compound & space group & theory & least unscreened plasma energy over polarisations [eV] \\
\hline
LaScMo & Imma & ML-r²SCAN & 2.73 \\